Rough figures, taken from calculations and perturbed at random.

As for Al substituting for Si in atomic plane 5 of the interface between amorphous Ti<sub>0.50</sub>(Si,Ge)0.50 and Si<sub>0.5</sub>Ge<sub>0.5</sub> (site 1, coordinated by 2 Ge and 2 Si, sample 2), the change in electron Schottky barrier height with approximate r²SCAN (VASP, relaxed, k points: 4) comes out at about 0.8 eV.
Approximate r²SCAN (Ansatz, relaxing) | a (20-21) grain boundary in Ru with O in hole 2 | segregation energy per defect | about -1.12 eV
The approximate r²SCAN (+/0) CTL above the VBM for a nearest-neighbor Vac<sub>O</sub>–La<sub>Zr</sub> pair in ordered Hf<sub>0.5</sub>Zr<sub>0.5</sub>O<sub>2</sub> (Pc, alloy with ordered site occupancy) is about 2.79 eV.
Approximate r²SCAN three-dimensional migration energy for Au<sub>i</sub> diffusion in hafnium dioxide (HfO<sub>2</sub>) (P2<sub>1</sub>/c, monoclinic, triply positive): 3.6 eV.
In the approximate HSE06 description of a nearest-neighbor Si<sub>C</sub>–Al<sub>C</sub> pair in cubic diamond (carbon), the binding energy (positive if bound) for neutral pair from neutral constituents is -1.19 eV.
